Estimates, from a fitted model

ML-estimated highest optical phonon frequency [cm⁻¹]
KSeCeN is 527
Li0.98K0.02ZnP is 385
NbAgAs2Se6 is 312
MnNb3Al3As2O19 is 1008
Zr5HgN3 is 541
Cr0.01Mo0.99O3 is 1025
Na2La2Sn3O10 is 754
TbGaO3 is 681
BiCoS3 is 367
YGa3(BS3)4 is 910
K2LiMg(NaN)6 is 836
Hf4AlN3 is 553
PS2.7Se0.3 is 608
MnAuSn2 is 170
Cs2VMn(BrHf)6 is 285
NiS6O13 is 1222